ML estimates for possibly hypothetical materials (not first-principles results).

When the MoSi2(110)/single-layer MoSSe (Se side down) contact is calculated with ML-r2SCAN+rVV10, the work per unit area to rigidly separate the interface is 0.77 J m⁻².
We ran ML-r2SCAN+rVV10 on monolayer InSe on graphite and found that its work per unit area to rigidly separate the interface is 0.26 J m⁻².
When monolayer MoSe2 on Ag(100) is calculated with ML-r2SCAN+rVV10, the work per unit area to rigidly separate the interface is 0.75 J m⁻².
We ran ML-r2SCAN+rVV10 on the Os(0001)/single-layer SnSe2 contact and found that its work per unit area to rigidly separate the interface is 5.05 J m⁻².